Properties predicted by machine learning for possibly hypothetical materials (not calculations)

ML-HSE06 predicts that trigonal GeO6PbTe (P312) has a predicted band gap Eg of 3.6 eV.
ML-HSE06 gives rhombohedral Cr2Fr4O12Ti (R-3m) a predicted band gap Eg of 3.3 eV.
ML-HSEsol predicts that orthorhombic As3Se6Y (Pmn2_1) has a predicted band gap Eg of 1.2 eV.
ML-HSE06 predicts that cubic CrPd3S4 (P-43m) has a predicted band gap Eg of 0.0 eV.
ML-HSE06 predicts that HoBi2Rh6ClO13 (P1) (remark: 4f levels left out) has a predicted band gap Eg of 2.1 eV.
ML-HSE06 gives Ag2BeSiSe4 (C2/c) a predicted band gap Eg of 2.2 eV.
ML-HSE06 predicts that monoclinic CuO7Rb4Si2 (C2/c) has a predicted band gap Eg of 3.9 eV.
ML-HSE06 predicts that orthorhombic AlBiSe3 (Cmc2_1) has a predicted band gap Eg of 2.1 eV.
ML-HSE06 gives Mg2PdSn (P63/mmc) a predicted band gap Eg of 0.0 eV.
ML-HSE06 gives monoclinic Br4Tl2Zn (P2_1/m) a predicted band gap Eg of 4.0 eV.
ML-HSE06 gives orthorhombic NiO4TcZn (C222_1) a predicted band gap Eg of 3.0 eV.
ML-G0W0 with spin-orbit coupling predicts that orthorhombic AsCs2Na (Cmcm) has a predicted band gap Eg of 1.2 eV.
ML-G0W0 with spin-orbit coupling gives monoclinic ordered MgCaTe1.5S0.5 (C2) a predicted band gap Eg of 3.9 eV.
ML-HSE06 predicts that monoclinic AlB3Ga2Na4Se10 (Cm) has a predicted band gap Eg of 2.9 eV.
ML-HSE06 predicts that monoclinic GaMgSr4 (C2/c) has a predicted band gap Eg of 0.0 eV.
ML-G0W0 with spin-orbit coupling predicts that monoclinic CsPbS4V (P2_1/m) has a predicted band gap Eg of 2.8 eV.
ML-HSE06 gives monoclinic Al4Ca3Mn2 (C2/m) a predicted band gap Eg of 0.0 eV.
ML-HSE06 predicts that HfTi3Cu4O12 (C2/m) has a predicted band gap Eg of 3.1 eV.
ML-HSE06 gives Ta2O4(SeO4) (P-1) a predicted band gap Eg of 4.3 eV.
ML-HSE06 predicts that Cs2TlPF6 (Fm-3m) has a predicted band gap Eg of 3.3 eV.
ML-HSE06 predicts that LaSnO (P4/nmm) has a predicted band gap Eg of 0.0 eV.
ML-HSE06 predicts that rhombohedral H2HoI (R-3m) (remark: 4f levels left out) has a predicted band gap Eg of 2.1 eV.
ML-HSE06 predicts that rhombohedral B6Ca7O18Zr (R-3) has a predicted band gap Eg of 6.1 eV.
ML-HSE06 predicts that triclinic C13H10BrNO2 (P-1) has a predicted band gap Eg of 3.5 eV.
an ML model of an optimally tuned hybrid with spin-orbit coupling predicts that monoclinic As10Ca5Ga2Na12 (P2_1/c) has a predicted band gap Eg of 1.5 eV.
ML-HSE06 predicts that rhombohedral CoO6PbPt2 (R-3) has a predicted band gap Eg of 2.5 eV.
ML-HSE06 gives tetragonal Ge2O6Re (I422) a predicted band gap Eg of 2.6 eV.
ML-HSE06 gives orthorhombic AlS2Te4Y3 (Cmc2_1) a predicted band gap Eg of 1.8 eV.
ML-HSE06 gives triclinic Ba3BiO4Sn (P-1) a predicted band gap Eg of 0.7 eV.
ML-evGW0 predicts that tetragonal AgIn3P2S2 (P-4m2) has a predicted band gap Eg of 1.2 eV.
an ML model of an optimally tuned hybrid with spin-orbit coupling gives C19H17ClO (P21) a predicted band gap Eg of 5.2 eV.
ML-HSE06 predicts that orthorhombic La2LiO3 (Immm) has a predicted band gap Eg of 0.0 eV.